Output of a DFT surrogate.

Formula	Space group	Case	Method	E_vac − EF [eV]
orthorhombic Ca3PdGe3	Cmcm	(010) surface plane	ML-r2SCAN+rVV10	2.5
Na3CdBi	P21/m	(101) surface	ML-r2SCAN+rVV10	2.6
tetragonal PrB2Zr2	P4/mbm	(112) surface plane	ML-r²SCAN	2.8
La2BC	I4mm	(112) surface	ML-r²SCAN	2.5
hexagonal Ca3Hf2O6	P63/mcm	(11-21) surface plane	ML-r²SCAN	2.9
tetragonal BaAg2Zn2	I4/mmm	(116) surface plane	ML-r2SCAN+rVV10	3.1
Ti4MnB6Rh3	P-1	(010) surface	ML-r²SCAN	4.4
hexagonal Zr5Pb3Au	P63/mcm	(11-20) surface plane	ML-r²SCAN	4.1
orthorhombic TiRuPtCu	Pmmm	(100) surface plane	ML-r²SCAN	4.7
tetragonal Fe2Cu5Ni2As2P12	P4/mmm	(101) surface plane	ML-PBEsol	5.0
Sr7Mg3Cu9NiAu12	Pc	(010) surface	ML-r²SCAN	3.4
orthorhombic La2Rh4Al3	Cmce	(010) surface plane	ML-r²SCAN	3.3